Machine-learning estimates for known or invented materials:

When Rb₂NiSb₂ (space group No. 63) is calculated with ML-r2SCAN+rVV10, the vibrational free energy at 1000 K is -554 meV atom⁻¹.
We ran ML-DFT (r2SCAN) on K₅InO₄ (space group No. 182) and found that its vibrational free energy at 1000 K is -366 meV atom⁻¹.
When Ba₄InNb₃O₁₂ (space group No. 166) is calculated with ML-r2SCAN+U, the vibrational free energy at 1000 K is -301 meV atom⁻¹.
When Li3OF (space group P41) is calculated with ML-DFT (r2SCAN), the vibrational free energy at 1000 K is -169 meV atom⁻¹.
When Gd₃Bi₂As₃O₁₂ (space group No. 6) is calculated with ML-DFT (r2SCAN), the vibrational free energy at 1000 K is -280 meV atom⁻¹.
When Ca₂ZnBiP (space group No. 11) is calculated with ML-r2SCAN+rVV10, the vibrational free energy at 1000 K is -437 meV atom⁻¹.
We ran ML-r2SCAN+U on MgTeO₃ (space group No. 62) and found that its vibrational free energy at 1000 K is -223 meV atom⁻¹.
We ran ML-r2SCAN+U on FeAmO₃ (space group No. 194) and found that its vibrational free energy at 1000 K is -259 meV atom⁻¹.
We ran ML-DFT (r2SCAN) on Ca2Zr15Mo2Pd3N3 (space group Cmcm) and found that its vibrational free energy at 1000 K is -379 meV atom⁻¹.
When Pr₃SmSc₄O₁₂ (space group No. 62) is calculated with ML-DFT (r2SCAN), the vibrational free energy at 1000 K is -236 meV atom⁻¹.
We ran ML-DFT (r2SCAN) on C₁₀H₁₄ (space group No. 14) and found that its vibrational free energy at 1000 K is 44 meV atom⁻¹.
When NaTaO3 (space group C2/c) is calculated with ML-DFT (r2SCAN), the vibrational free energy at 1000 K is -241 meV atom⁻¹.
When SrPd(SO₃)₂ (space group No. 15) is calculated with ML-DFT (r2SCAN), the vibrational free energy at 1000 K is -214 meV atom⁻¹.
When Ag₂Fe₂Se₃S (space group No. 5) is calculated with ML-DFT (r2SCAN), the vibrational free energy at 1000 K is -459 meV atom⁻¹.
We ran ML-DFT (r2SCAN) on Sb₃S₂Cl₅ (space group No. 62) and found that its vibrational free energy at 1000 K is -450 meV atom⁻¹.
We ran ML-DFT (r2SCAN) on TmO₃ (space group No. 44) and found that its vibrational free energy at 1000 K is -226 meV atom⁻¹.